Surrogate-model predictions

Compound; System; Functional; Remark; Result
monoclinic HfO2; complex of interstitial Cr and interstitial Cu; estimated HSE06; shallow levels aren't counted; transition level above valence band (-1/-2) 5.18 eV
θ-Al2O3; Cr_i-H_i pair; ML-estimated HSE06; -; energy gain upon Cr_i(+1) + H_i(-1) → Cr_i–H_i(0) 1.28 eV